These calculated values have been blurred a little, so none is exact

Formula, System, Functional, Complex binding energy for (Mg_Si–vanadium_Si)^+1 formed from Mg_Si^0 + vanadium_Si^+1 (> 0 is attractive) [eV]
4H-SiC, vanadium atom occupying a silicon lattice site adjacent to a magnesium atom occupying a silicon lattice site, approximate DFT-HSE06, 0.3